Approximate values: calculated results with some random noise added.

When Ga in place of Ge or Si at the interface of Ge on Si(001) (1.69×10¹⁴ per cm²) is treated with approximate HSE06 hybrid DFT, the E_seg (from bulk Si) is -0.6 eV.
In the approximate r2SCAN meta-GGA description of a N-for-S substitution adjacent to a Re-for-W substitution in 2H-tungsten disulfide, the lowest energy found at a separation of 4.6 Å relative to the nearest-neighbor pair (charge state 0) is 0.38 eV.
Our approximate PBE0 estimate of the (0/−) CTL above the VBM for a Hf-for-Zr substitution adjacent to the O vacancy in monoclinic zirconium dioxide is 5.70 eV.
Approximate HSE06 hybrid DFT | diffusion of La-site Al via La vacancies in hexagonal lanthana (q=-3) (remark: The lowest form's or the saddle's largest moves, in the smaller cell and then in HSE06, add up to over 0.8 Å, so HSE06's value is less sure) | highest solute-jump saddle-point energy E_sp | about 1.44 eV
Checked the approximate r²SCAN+rVV10 with HSE06 band edges CBO (In2Se3-tet − ZnPS3) for In2Se3-tet on ZnPS3 and got -0.41 eV.
Approximate HSE06 hybrid DFT | a Si-for-Ga substitution adjacent to the In vacancy in CuAu-type In0.5Ga0.5As (an ordered alloy) (remark: Si_Ga–v_In(+1) can rearrange into a lower defect; Si_Ga–v_In can rearrange into a lower defect; at or just beyond a band edge in HSE06) | (+/0) CTL above the VBM | 0.06 eV
The pair binding energy for Fermi energy at mid-gap (positive = bound) that approximate HSE06 hybrid DFT assigns to a C-for-B substitution adjacent to a H interstitial in hexagonal boron nitride is 2.18 eV.
The approximate HSE06 hybrid DFT result for the energy change on moving the impurity from the main interface site to the As site in the first atomic layer of Al0.25Ga0.75As of P incorporated on the As sublattice at the Al0.25Ga0.75As-on-GaAs(001) interface (1.56×10¹⁴ per cm²) is -0.03 eV.
What does approximate r2SCAN meta-GGA give for the work per unit area to separate the interface without relaxation of crystalline Nb3HfC4 on zirconia, with 4.5 interfacial O atoms per nm² (remark: a learned potential made the glass)? about 4.1 J/m².
Entry for Ag on Zn's site next to a vacancy of S in zinc-blende ZnS (F-43m): approximate HSE06 hybrid DFT pair binding energy for neutral pair from neutral constituents (positive = bound) = about 1.67 eV.
The approximate HSE06 hybrid DFT data give the (+/−) CTL below the CBM for a Si antisite on the C site adjacent to a F interstitial in 4H-silicon carbide as 1.62 eV.
What does approximate r2SCAN meta-GGA give for the lowest energy found at a separation of 4.54 Å relative to the nearest-neighbor pair (charge state +1) of a Ge-for-Ga substitution adjacent to a P-for-N substitution in GaN (gallium nitride)? about 0.0 eV.
Our approximate r2SCAN meta-GGA estimate of the solute-vacancy binding energy (positive = attractive) for diffusion of Ni-site Sn via Ni vacancies in Ni (nickel) is about 0.4 eV.
Evaluating the energy of segregation to the interface from within Si0.5Ge0.5 for the Si0.5Ge0.5/Si(001) heterojunction with Tl on an interfacial Ge or Si site (1.69×10¹⁴ per cm²) (remark: the alloy is an ordered stand-in) with approximate r2SCAN meta-GGA gives 0.0 eV.
For reference, the approximate HSE06 hybrid DFT relative solute energy in bulk GaAs (solute in bulk Ge taken as zero) for interstitial H at the GaAs/Ge(001) interface (1.55×10¹⁴ per cm²) (remark: another sort of site lies lower) is 0.3 eV.
